Estimates from a network trained on simulations (not simulated directly).

| Compound | Symmetry | Theory | Universal anisotropy index |
|---|---|---|---|
| tetragonal Zn₄La₃Tb | P4/mmm, no. 123 | ML-DFT-r2SCAN | 0.56 |
| BaCu(PO4)H | P212121 | ML-DFT-r2SCAN | 0.31 |
| Cu2HgGeTeS3 | Cm | ML-r2SCAN+rVV10 | 1.01 |
| orthorhombic Au₈Ir₇In₇Zn₉Ca₈ | Cmc2₁, no. 36 | ML-DFT-r2SCAN | 0.262 |
| KTiO2 | R3m | ML-DFT-r2SCAN | 0.79 |
| Na7LiNi8Au8O32 | Cm | ML-r2SCAN+U | 1.57 |
| monoclinic InVP₂O₈ | C2/m, no. 12 | ML-r2SCAN+U | 0.53 |
| cubic Be₁₅Cu₈Sc₆ | Fm3̄m, no. 225 | ML-DFT-r2SCAN | 0.080 |